Within ML-r2SCAN meta-GGA, the La4Al18Ni13Ge2(150) surface (space group #63) is found to have a surface energy γ of 1.55 J/m2.

amorphous Si0.84Zr0.16O1.042N0.639 was studied in ML-r2SCAN with HSE06's shift (remark: a learned potential made the glass; this method failed a lab check), where its estimated E_Tauc equals 3.96 eV.

Within ML-r2SCAN meta-GGA, the Sr3Lu2O6(151) surface (space group #64) is found to have a surface energy γ of 0.96 J/m2.

the amorphous Hf0.9P0.1O2.05/Ge interface was studied in ML-r2SCAN with hybrid band edges, after melting in r2SCAN (remark: this method failed a lab check), where its conduction band offset (CBO, Hf0.9P0.1O2.05 relative to Ge) equals 2.88 eV.

NaCu3Hf2O6 (space group C2/m) was studied in ML-r2SCAN meta-GGA, where its electron band mass equals 0.90 m_e.

Within ML-r2SCAN+rVV10 with HSE06 band edges, the PdS2(001)/Y2MoO6(100) heterojunction is found to have a band offset VBM(PdS2) − VBM(Y2MoO6) of 1.63 eV.

the Ti2TaO2Y(11-22) surface (space group #152) was studied in ML-r2SCAN meta-GGA, where its surface energy γ equals 1.79 J/m2.

Ni6Na (space group #166) was studied in ML-DFT (PBEsol), where its ρ(300 K) equals 7.2 μΩ cm.

Within ML-r2SCAN+rVV10 with HSE06 band edges, Sb(0001) on SrMoO4(112) (scheelite structure) is found to have an n-type Schottky barrier height of 1.27 eV.

the HgTl2Sb(101) surface (space group #123) was studied in ML-DFT (PBEsol), where its surface energy γ equals 0.33 J/m2.

TlVO2(TeO3) (space group Pna21) was studied in ML-r2SCAN+U (remark: without LO-TO splitting), where its highest Γ-point phonon frequency equals 931 cm^-1.

Fe5Si3 on a ZnTe(001) substrate was studied in ML-r2SCAN meta-GGA, where its interface energy equals 2.06 J/m2.

Cs7Hg2Sb2Cl17 (space group #60) was studied in ML-HSE06 hybrid DFT, where its estimated band gap equals 3.23 eV.

the cubic HfO2(111)/Cs2HgO2(101) heterojunction was studied in ML-r2SCAN+rVV10 with HSE06 band edges, where its band offset VBM(HfO2) − VBM(Cs2HgO2) equals -3.73 eV.

Within ML-r2SCAN meta-GGA, the Zn10Pd2PtAu5(112) surface (space group #87) is found to have a vacuum work function of 4.55 eV.

Within ML-r2SCAN meta-GGA, BaSe2 (space group C2221) is found to have an electronic contribution to the dielectric constant of 6.15.